Source of all values: a machine-learned model estimating the named method's output, not calculations or measurements. Some random noise has been added.

Modelling an interface between Ti3Ga and Si(111) containing Co at an interstitial site (remark: an idealized interface) with ML-predicted r2SCAN, one finds that the energy of segregation (dopant at the optimal interface site minus dopant in the semiconductor) is about -3.13 eV.
With ML-predicted r2SCAN, the segregation energy (minimum dopant energy over interface sites minus its energy within the semiconductor) for ErSi on Ge(110) with P substituting for Ge at the interface (remark: an idealized interface) is -1.6 eV.
[ML-predicted r2SCAN] The best-site segregation energy for one Te atom in place of a host Si atom where Ir2Si meets Si(110) (remark: an idealized interface) is -2.3 eV.
Applied to the Sc_i defect at the interface that Si(110) forms with YIn3 (remark: an idealized interface), ML-predicted r2SCAN gives the interface segregation energy (lowest-energy interface site minus semiconductor bulk site) as -2.0 eV.
If ML-predicted r2SCAN is used for Zn on a host lattice site in the interfacial region of YB2/Si(001) (remark: an idealized interface), the resulting dopant segregation energy is -1.8 eV.
Q: What is the ML-predicted r2SCAN interfacial dopant segregation energy for the TaIr3/Si(110) heterointerface hosting Mg occupying one Si site (remark: an idealized interface)? A: -3.25 eV.
